Machine-learning estimates, not calculations

crystal	space group	case	functional	result
hexagonal La2O3	P-3m1	Hf on La's site next to Ti on La's site	estimated hybrid DFT (HSE06)	binding energy (positive if they attract) (Hf_La(+1) + Ti_La(-1) → Hf_La–Ti_La(0)) 0.34 eV
CuAu-type In0.5Ga0.5As	-	defect pair of nitrogen on the arsenic site and hydrogen at an interstitial site (N_As–H_i), ordered arrangement of the alloy atoms	estimated hybrid DFT (HSE06)	binding energy (positive if they attract) (between neutral defects) 1.2 eV
α-Al2O3	R-3c	F on O's site next to interstitial C	ML-estimated hybrid DFT (HSE06)	binding energy (positive if they attract) (between neutral defects) 3.99 eV
2H-molybdenum disulfide	P63/mmc	defect pair of carbon on the sulfur site and beryllium at an interstitial site (C_S–Be_i)	surrogate hybrid DFT (HSE06)	binding energy (positive if they attract) (Fermi level at mid-gap) 3.04 eV
diamond cubic silicon	Fd-3m	defect pair of a substitutional sulfur impurity and lithium at an interstitial site (S_Si–Li_i)	estimated hybrid DFT (HSE06)	binding energy (positive if they attract) (Fermi level at the conduction band's bottom) 0.78 eV
h-boron nitride	-	defect pair of magnesium on the boron site and antimony on the boron site (Mg_B–Sb_B)	ML-hybrid DFT (HSE06)	binding energy (positive if they attract) (Mg_B(0) + Sb_B(+2) → Mg_B–Sb_B(+2)) 1.13 eV
4H-silicon carbide	P63mc	defect pair of phosphorus on the carbon site and tin on the silicon site (P_C–Sn_Si)	surrogate hybrid DFT (HSE06)	binding energy (positive if they attract) (P_C(+1) + Sn_Si(0) → P_C–Sn_Si(+1)) -0.24 eV
ZrSiO4	I41/amd	Ga on Zr's site next to K on Si's site	estimated hybrid DFT (HSE06)	binding energy (positive if they attract) (Ga_Zr(-1) + K_Si(-1) → Ga_Zr–K_Si(-2)) 1.16 eV
cubic gallium arsenide	-	defect pair of boron on the gallium site and nitrogen at an interstitial site (B_Ga–N_i)	surrogate hybrid DFT (HSE06)	binding energy (positive if they attract) (B_Ga(0) + N_i(-1) → B_Ga–N_i(-1)) 0.72 eV
monoclinic ZrO2	P21/c	C on O's site next to a vacancy of Zr	ML-estimated hybrid DFT (HSE06)	binding energy (positive if they attract) (Fermi level at the conduction band's bottom) -1.48 eV
β-Si3N4	P63/m	B on Si's site next to Ca on Si's site	ML-estimated hybrid DFT (HSE06)	binding energy (positive if they attract) (B_Si(0) + Ca_Si(0) → B_Si–Ca_Si(0)) 1.5 eV
B1 magnesium oxide	-	defect pair of the magnesium vacancy and the oxygen vacancy (V_Mg–V_O)	ML-estimated hybrid DFT (HSE06)	binding energy (positive if they attract) (v_Mg(-1) + v_O(+2) → v_Mg–v_O(+1)) 1.86 eV
wurtzite GaN	P63mc	As on N's site next to Cl on N's site	ML-estimated hybrid DFT (HSE06)	binding energy (positive if they attract) (As_N(0) + Cl_N(0) → As_N–Cl_N(0)) 0.15 eV
monoclinic ordered Hf0.5Zr0.5O2	Pc	defect pair of nitrogen on the oxygen site and nitrogen at an interstitial site (N_O–N_i), ordered arrangement of the alloy atoms	surrogate hybrid DFT (HSE06)	binding energy (positive if they attract) (N_O(+1) + N_i(+2) → N_O–N_i(+3)) 1.55 eV
wurtzite beryllium oxide	P63mc	defect pair of arsenic on the beryllium site and fluorine on the oxygen site (As_Be–F_O)	ML-estimated hybrid DFT (HSE06)	binding energy (positive if they attract) (Fermi level at mid-gap) 0.02 eV
anatase TiO2	I41/amd	interstitial C next to interstitial H	estimated hybrid DFT (HSE06)	binding energy (positive if they attract) (C_i(0) + H_i(+1) → C_i–H_i(+1)) 0.55 eV
wurtzite aluminum nitride	-	defect pair of aluminum on the nitrogen site and silicon on the aluminum site (Al_N–Si_Al)	ML-predicted hybrid DFT (HSE06)	binding energy (positive if they attract) (Fermi level at the valence band's top) -1.47 eV
zinc-blende ZnSe	F-43m	Be on Zn's site next to a vacancy of Zn	surrogate hybrid DFT (HSE06)	binding energy (positive if they attract) (Be_Zn(0) + v_Zn(+1) → Be_Zn–v_Zn(+1)) 0.17 eV
alpha-calcium fluoride	-	defect pair of iodine on the fluorine site and lithium on the calcium site (I_F–Li_Ca)	estimated hybrid DFT (HSE06)	binding energy (positive if they attract) (I_F(+2) + Li_Ca(+1) → I_F–Li_Ca(+3)) 2.76 eV
zinc-blende Si0.5Ge0.5	-	defect pair of aluminum on the silicon site and fluorine at an interstitial site (Al_Si–F_i), ordered arrangement of the alloy atoms	ML-predicted hybrid DFT (HSE06)	binding energy (positive if they attract) (Al_Si(-1) + F_i(-1) → Al_Si–F_i(-2)) -0.21 eV
zinc-blende GaSb	F-43m	C on Sb's site next to Mo on Ga's site	ML-hybrid DFT (HSE06)	binding energy (positive if they attract) (C_Sb(-1) + Mo_Ga(0) → C_Sb–Mo_Ga(-1)) 0.19 eV
diamond (carbon)	-	defect pair of a substitutional germanium impurity and lithium at an interstitial site (Ge_C–Li_i)	estimated hybrid DFT (HSE06)	binding energy (positive if they attract) (Ge_C(0) + Li_i(+1) → Ge_C–Li_i(+1)) 0.27 eV
beta-gallium oxide	C2/m	defect pair of lanthanum on the gallium site and lithium on the gallium site (La_Ga–Li_Ga)	ML-estimated hybrid DFT (HSE06)	binding energy (positive if they attract) (La_Ga(0) + Li_Ga(+1) → La_Ga–Li_Ga(+1)) 1.21 eV
monoclinic HfO2	P21/c	Ca on Hf's site next to P on O's site	ML-estimated hybrid DFT (HSE06)	binding energy (positive if they attract) (between neutral defects) 4.13 eV
monoclinic InGaZnO4 (IGZO)	P2/m	defect pair of zinc on the gallium site and manganese at an interstitial site (Zn_Ga–Mn_i), ordered arrangement of the alloy atoms	ML-estimated hybrid DFT (HSE06)	binding energy (positive if they attract) (Zn_Ga(0) + Mn_i(+3) → Zn_Ga–Mn_i(+3)) 1.85 eV
bixbyite indium oxide	Ia-3	defect pair of strontium on the indium site and an indium self-interstitial (Sr_In–In_i)	ML-estimated hybrid DFT (HSE06)	binding energy (positive if they attract) (Fermi level at mid-gap) 1.91 eV
diamond-cubic germanium	Fd-3m	defect pair of a substitutional bismuth impurity and lithium at an interstitial site (Bi_Ge–Li_i)	ML-predicted hybrid DFT (HSE06)	binding energy (positive if they attract) (Bi_Ge(+1) + Li_i(+1) → Bi_Ge–Li_i(+2)) -0.28 eV
zinc-blende gallium phosphide	F-43m	defect pair of chlorine on the phosphorus site and copper on the gallium site (Cl_P–Cu_Ga)	ML-hybrid DFT (HSE06)	binding energy (positive if they attract) (Cl_P(+2) + Cu_Ga(-1) → Cl_P–Cu_Ga(+1)) 1.45 eV
quartz (silica)	P3221	defect pair of zirconium on the silicon site and iron at an interstitial site (Zr_Si–Fe_i)	surrogate hybrid DFT (HSE06)	binding energy (positive if they attract) (between neutral defects) 0.5 eV
zinc-blende CdTe	F-43m	P on Te's site next to Sn on Cd's site	estimated hybrid DFT (HSE06)	binding energy (positive if they attract) (between neutral defects) 1.31 eV
zinc-blende indium phosphide	-	defect pair of aluminum on the indium site and lanthanum on the indium site (Al_In–La_In)	ML-predicted hybrid DFT (HSE06)	binding energy (positive if they attract) (Fermi level at mid-gap) 0.06 eV
rhombohedral LaAlO3	R-3c	N on O's site next to Si on La's site	estimated hybrid DFT (HSE06)	binding energy (positive if they attract) (N_O(-1) + Si_La(+1) → N_O–Si_La(0)) 0.81 eV